{"compound": "NbTe3I", "space_group": "Pbcn, no. 60", "system": "(111) surface plane", "method": "ML-DFT-r2SCAN", "ionization energy [eV]": 4.97}
{"compound": "CrCu2BaSe4", "space_group": "Ama2, no. 40", "method": "ML-DFT-r2SCAN", "remark": "without LO-TO splitting", "top optical phonon [cm-1]": 320}
{"compound": "AgYSe2", "space_group": "Ama2, no. 40", "method": "ML-DFT-r2SCAN", "hole mass [m_e]": 0.54}
{"compound": "InCoIr2", "space_group": "Fm-3m, no. 225", "system": "(211) surface plane", "method": "ML-DFT-r2SCAN", "surface energy [J/m2]": 1.67}
{"compound": "amorphous SiO2/HfO2 with an oxide layer of 75% Sn and 25% Rb", "method": "ML-DFT-r2SCAN", "remark": "a learned potential made the glass; this method failed a lab check; the HfO2 is largely crystalline", "threshold shift [V]": -0.588}
{"compound": "LiPt24Ga7", "space_group": "R3m", "method": "ML-DFT-r2SCAN", "estimated band gap [eV]": 0.00}
{"compound": "Ga7Ra6O16", "space_group": "Pmn2_1, no. 31", "method": "ML-DFT-r2SCAN", "estimated band gap [eV]": 0.50}
{"compound": "tin disulfide", "space_group": "Pnma, no. 62", "system": "chlorine-on-sulfur substitution (ClS), optimal growth conditions for forming the defect", "method": "ML-r2SCAN with HSE06 band edges", "remark": "further charges may be stable", "formation energy with Fermi level in mid gap [eV]": -0.13}